Surrogate-model predictions

- Fd-3m LaPt2(111) on P-62m Pd2Si(11-21): surrogate r2SCAN+rVV10 work of separation 2.98 J m⁻²